Estimated by a model fitted to DFT

[ML-estimated HSE06] cuprite Cu2O, nearest-neighbor pair of a Cu atom at an interstitial site and Te at an O site: binding energy of the -1 complex = 0.4 eV
[ML-HSE06] 4H-SiC, nearest-neighbour configuration of a single N atom replacing Si and Au occupying one Si site: binding energy, neutral complex from neutral partners = 2.36 eV
[surrogate HSE06] bulk 2H-WS2, substitutional B on the W site and F at a site normally held by S side by side: complex binding energy, B_W(-2) + F_S(+1) → B_W–F_S(-1) = 1.92 eV
[estimated HSE06] zinc-blende AlAs, C_As-Ca_Al pair: pair binding energy at total charge 0 = 0.68 eV
[ML-estimated HSE06] ZB InP, first-neighbour pair formed by a single Se atom replacing P and a single K interstitial: energy gain upon Se_P(+1) + K_i(+1) → Se_P–K_i(+2) = -0.37 eV
[ML-predicted HSE06] bixbyite Y2O3, As on O's site next to Lu on Y's site: complex binding energy, As_O(0) + Lu_Y(0) → As_O–Lu_Y(0) = 0.27 eV
[ML-estimated HSE06] β-Ga2O3, P_Ga-Zn_Ga pair: reaction energy gain for P_Ga(+2) + Zn_Ga(-1) → P_Ga–Zn_Ga(+1) = 1.02 eV
[ML-estimated HSE06] c-Si, interstitial Be atom as a nearest neighbour of Se at a site normally held by Si: binding energy with the Fermi level at mid-gap = 0.79 eV
[ML-estimated HSE06] anatase TiO2, Al on Ti's site next to B on Ti's site: binding energy, neutral complex from neutral partners = 0.93 eV
[ML-predicted HSE06] m-HfO2, Na at a site normally held by Hf next to an interstitial O atom: pair binding energy at total charge +1 = 1.95 eV
[estimated HSE06] ZnTe [F-43m], V_Zn-Fe_i complex: energy released by the reaction v_Zn(-2) + Fe_i(0) → v_Zn–Fe_i(-2) = 0.26 eV
[ML-HSE06] orthorhombic Si2N2O, Cl on O's site next to P on N's site: energy released by the reaction Cl_O(-1) + P_N(0) → Cl_O–P_N(-1) = 0.39 eV
[estimated HSE06] antiferrodistortive SrTiO3, Zn_Sr substitution paired with Zr substituting for Ti: binding energy for Zn_Sr(-2) + Zr_Ti(0) → Zn_Sr–Zr_Ti(-2) = 0 eV
[ML-predicted HSE06] α-Al2O3, Li_i interstitial beside an Y atom occupying an Al site: binding energy of the +1 complex = 0.13 eV
[estimated HSE06] zircon-type HfSiO4, nearest-neighbour pair of the P-on-O substitution and a single Ba atom replacing Hf: neutral binding energy = 4.16 eV
[ML-HSE06] ZrSiO4 [I41/amd], Be_Zr-Be_Zr pair: pair binding energy at total charge -4 = -0.9 eV